Estimated by a model fitted to DFT

1. pyrochlore Gd2Sn2O7 (110) covered by pyrochlore Ca2Ta2O7 (110): estimated r²SCAN+rVV10 work of separation 1.4 J m-2
2. cubic Rb2S (111) covered by hexagonal Ru (10-11): estimated r²SCAN+rVV10 (remark: this method failed a lab check: work of separation) work of separation 1 J m-2
3. hexagonal YCu5 (10-10) covered by MAX-phase Ti2GaN (0001): estimated r²SCAN+rVV10 work of separation 3.7 J m-2
4. hexagonal BN (0001) covered by trigonal HfTe2 (0001): estimated r²SCAN+rVV10 (remark: this method failed a lab check: work of separation) work of separation 0.3 J m-2